Estimated by a model fitted to DFT

Formula & Method & Remark & Ideal work of separation (W$_{sep}$) [J/m^2] \\
\hline
Cmcm TiSi2(010) on P4/mmm TiAl(101) & estimated r²SCAN+rVV10 & - & 3.74 \\
LuN(100) covered by LaH$_{2}$(110) & estimated r²SCAN+rVV10 & this method failed a lab check: work of separation & 1.07 \\
Fddd Sc2Te3(001) on Pm-3m TlBr(110) & estimated r²SCAN+rVV10 & - & 0.63 \\
NbB$_{2}$(0001) covered by Pd$_{13}$Te$_{3}$(111) & estimated r²SCAN+rVV10 & - & 4.43 \\
ScGe(111) covered by 1T'-MoTe$_{2}$(001) & estimated r²SCAN+rVV10 & - & 0.71 \\
Pm-3n V3Si(100) on Fm-3m Ir2P(111) & estimated r²SCAN+rVV10 & - & 4.76 \\
WSe$_{2}$(0001) covered by Cu(100) & estimated r²SCAN+rVV10 & this method failed a lab check: work of separation & 0.94 \\
BaSiO$_{3}$(001) covered by rhombohedral MoS$_{2}$(0001) & estimated r²SCAN+rVV10 & - & 0.34 \\